Predictions of a model fitted to DFT (not simulated directly).

Calculations on a-SiO2/(Sn,Nb)Ox/a-HfO2 (Sn:Nb = 75:25 in the interlayer) with ML-DFT-r2SCAN (remark: a learned potential made the glass; this method failed a lab check; the HfO2 is largely crystalline) yield a threshold shift of -0.092 V. With ML-r2SCAN+rVV10 with HSE06 band edges, we obtain for ML MoSe2/Ti(10-11) (remark: this method failed a lab check) an electron barrier of 0.88 eV. With ML-DFT-r2SCAN, we obtain for the Mn2Cu3Nb(20-21) surface [P6_3/mmc] a surface energy of 1.99 J/m2. Calculations on La0.5Y0.5LuO3/La0.5Y0.5ScO3 on SrTiO3(001) with an ML model of a dielectric-dependent hybrid + spin-orbit coupling (remark: this method failed a lab check) yield an electron barrier from the first layer into the second of -0.58 eV. With ML-DFT-r2SCAN, we obtain for MgY2Ir6 [P6/mmm] a bulk modulus of 195 GPa. Calculations on a-SiO2/(C,La)Ox/a-HfO2 (C:La = 75:25 in the interlayer) with ML-DFT-r2SCAN (remark: a learned potential made the glass; this method failed a lab check; the HfO2 is largely crystalline) yield a threshold shift of -0.660 V. With ML-r2SCAN+rVV10, we obtain for Sc and Te on each other's sites in ScTe [P-3m1] (charge: 0) an energy to exchange two nearby atoms of 5.74 eV. With ML-r2SCAN+rVV10 with HSE06 band edges, we obtain for ScPtSb(110) on top of CaTiO3(100) a valence offset (film less substrate) of 3.87 eV.